Estimated by a model fitted to DFT

Calculations on R-3m PtTe (0001) grown on P-6m2 WN (10-10) with estimated r2SCAN+rVV10 yield an interfacial work of separation of 0.64 J m-2.
With estimated r2SCAN+rVV10, we obtain for P3221 CaIr2P2(10-10) on F-43m NdPdBi(100) an interfacial work of separation of 2.22 J m-2.
With estimated r2SCAN+rVV10, we obtain for Pm-3m YMg (100) grown on R-3c LaCuO<sub>3</sub> (10-14) an interfacial work of separation of 6.69 J m-2.
Calculations on Pm-3m ZrRu (110) grown on P-3m1 Nd<sub>2</sub>O<sub>2</sub>Se (01-11) with estimated r2SCAN+rVV10 (remark: this method failed a lab check: work of separation) yield an interfacial work of separation of 1.67 J m-2.
Calculations on I4/mcm W<sub>2</sub>B (101) grown on P6<sub>3</sub>mc InN (10-10) with estimated r2SCAN+rVV10 (remark: this method failed a lab check: work of separation) yield an interfacial work of separation of 3.2 J m-2.
Calculations on the TiAl (101)–ilmenite-structured ZnTiO<sub>3</sub> (10−14) interface with estimated r2SCAN+rVV10 (remark: this method failed a lab check: a work of adhesion's change between two substrates) yield an interfacial work of separation of 2.15 J m-2.
With estimated r2SCAN+rVV10, we obtain for I41md NbP(101) on P4bm Ba2TiSi2O8(110) (remark: this method failed a lab check: work of separation) an interfacial work of separation of 1.62 J m-2.
Calculations on Fm-3m Cs<sub>2</sub>TeBr<sub>6</sub> (100) grown on I4<sub>1</sub>/amd BaCu<sub>2</sub>O<sub>2</sub> (001) with estimated r2SCAN+rVV10 yield an interfacial work of separation of 0.36 J m-2.
With estimated r2SCAN+rVV10, we obtain for F-43m TbNiSb (110) grown on P4/nmm AcOBr (001) an interfacial work of separation of 0.54 J m-2.
Calculations on P6/mmm YCo<sub>5</sub> (10-10) grown on P-3m1 SnSe<sub>2</sub> (0001) with estimated r2SCAN+rVV10 (remark: this method failed a lab check: work of separation) yield an interfacial work of separation of 2.79 J m-2.
With estimated r2SCAN+rVV10, we obtain for Im-3m Na (100) grown on I-42m V<sub>3</sub>S (110) an interfacial work of separation of 0.95 J m-2.
Calculations on I4/mmm TiAl3(001) on P63/mmc Ru(0001) with estimated r2SCAN+rVV10 yield an interfacial work of separation of 4.81 J m-2.
With estimated r2SCAN+rVV10, we obtain for P-4m2 CdZnTe<sub>2</sub> (001) [zincblende (100)] grown on I-4 ZnIn<sub>2</sub>Te<sub>4</sub> (100) an interfacial work of separation of 0.42 J m-2.
With estimated r2SCAN+rVV10, we obtain for P6<sub>3</sub>/mmc WS<sub>2</sub> (0001) grown on P-43m Cu<sub>3</sub>TaS<sub>4</sub> (110) an interfacial work of separation of 0.39 J m-2.
With estimated r2SCAN+rVV10, we obtain for P6/mmm ScB<sub>2</sub> (10-11) grown on Pm-3m Cu<sub>3</sub>Au (110) an interfacial work of separation of 3.23 J m-2.
Calculations on I4/mmm MoSi<sub>2</sub> (001) grown on Fm-3m KBr (110) with estimated r2SCAN+rVV10 (remark: this method failed a lab check: work of separation) yield an interfacial work of separation of 0.42 J m-2.
Calculations on Fm-3m ScSb (100) grown on Fd-3m Ge (110) with estimated r2SCAN+rVV10 (remark: this method failed a lab check: work of separation) yield an interfacial work of separation of 1.12 J m-2.
Calculations on Fm-3m PtSn<sub>2</sub> (110) grown on P-3m1 SrMg<sub>2</sub>N<sub>2</sub> (0001) with estimated r2SCAN+rVV10 (remark: this method failed a lab check: work of separation) yield an interfacial work of separation of 1.01 J m-2.
Calculations on P6<sub>3</sub>/mmc ZrNi<sub>3</sub> (10-10) grown on I-42d CuInS<sub>2</sub> (101) with estimated r2SCAN+rVV10 (remark: this method failed a lab check: work of separation) yield an interfacial work of separation of 2.42 J m-2.
With estimated r2SCAN+rVV10, we obtain for P63/mmc Mg(10-11) on Fm-3m Li2Se(111) (remark: this method failed a lab check: work of separation) an interfacial work of separation of 0.32 J m-2.
Calculations on Fm-3m Au (111) grown on C2/c Bi<sub>2</sub>Se<sub>3</sub>O<sub>10</sub> (110) with estimated r2SCAN+rVV10 (remark: this method failed a lab check: work of separation) yield an interfacial work of separation of 0.43 J m-2.
Calculations on Fm-3m Pd (111) grown on P-62m CaAgP (10-10) with estimated r2SCAN+rVV10 (remark: this method failed a lab check: work of separation) yield an interfacial work of separation of 2.94 J m-2.
Calculations on P-31c Ti<sub>3</sub>O (10-11) grown on P4/mmm CoPt (001) with estimated r2SCAN+rVV10 yield an interfacial work of separation of 5.06 J m-2.
With estimated r2SCAN+rVV10, we obtain for Fm-3m CoSi<sub>2</sub> (110) grown on Pm-3n Cr<sub>3</sub>Si (110) an interfacial work of separation of 5.21 J m-2.
With estimated r2SCAN+rVV10, we obtain for P6/mmm LaGa<sub>2</sub> (0001) grown on Pbca ZnAs (001) (remark: this method failed a lab check: work of separation) an interfacial work of separation of 1.91 J m-2.
Calculations on Cc Cu<sub>2</sub>GeS<sub>3</sub> (010) grown on Fd-3m Bi<sub>2</sub>Sn<sub>2</sub>O<sub>7</sub> (110) with estimated r2SCAN+rVV10 yield an interfacial work of separation of 0.77 J m-2.
Calculations on I4/mcm Mo<sub>5</sub>Si<sub>3</sub> (100) grown on I4/mmm Ba<sub>3</sub>In<sub>2</sub>O<sub>6</sub> (001) with estimated r2SCAN+rVV10 (remark: this method failed a lab check: work of separation) yield an interfacial work of separation of 2.39 J m-2.
Calculations on P6<sub>3</sub>/mcm Hf<sub>5</sub>Si<sub>3</sub> (10-10) grown on Fd-3m HfMo<sub>2</sub> (110) with estimated r2SCAN+rVV10 yield an interfacial work of separation of 5.72 J m-2.
With estimated r2SCAN+rVV10, we obtain for R-3m Y<sub>2</sub>C (0001) grown on P-3m1 BaMg<sub>2</sub>Sb<sub>2</sub> (0001) (remark: this method failed a lab check: work of separation) an interfacial work of separation of 1.32 J m-2.
With estimated r2SCAN+rVV10, we obtain for P-31m Ta<sub>2</sub>N (11-2-1) grown on Fm-3m Ni (110) an interfacial work of separation of 4.19 J m-2.
With estimated r2SCAN+rVV10, we obtain for Pm-3m FeCo (110) grown on P4<sub>3</sub>2<sub>1</sub>2 Cu<sub>2</sub>S (101) (remark: this method failed a lab check: work of separation) an interfacial work of separation of 2.45 J m-2.
With estimated r2SCAN+rVV10, we obtain for R-3c LaAlO<sub>3</sub> (11-20) grown on Pm-3m SrTiO<sub>3</sub> (110) an interfacial work of separation of 3.68 J m-2.